formula & theory & remark & barrier height Φ$_{Bn}$ [eV] \\
\hline
Pd(111)/monolayer GaSe contact & ML-r2SCAN+rVV10 with HSE06 band edges & this method failed a lab check & 1.23 \\